Approximate values from a learned model for materials that may not exist.

## carbon dioxide [Pbcn], (0 0 1) face, from the bulk band edges
ML-DFT-HSE06 results
IP: 9.96 eV

## amorphous Fe57Nb43 oxide
ML-r²SCAN+rVV10 results
remark: a learned potential made the glass
mass density: 4.77 g/cm^3

## Lu3ONS2 [C2/m], one nitrogen and one oxygen atom with their lattice sites swapped, charge: 0
ML-DFT-r2SCAN results
formation energy of a pair of neighbouring anti-site defects: 0.21 eV

## Cd0.8125Mg0.1875S0.8125Te0.1875/In0.375Ga0.625As0.3125Sb0.6875 on AlSb(001)
ML-HSE06 with spin–orbit coupling results
remark: this method failed a lab check
band offset VBM(Cd0.8125Mg0.1875S0.8125Te0.1875) − VBM(In0.375Ga0.625As0.3125Sb0.6875): -1.33 eV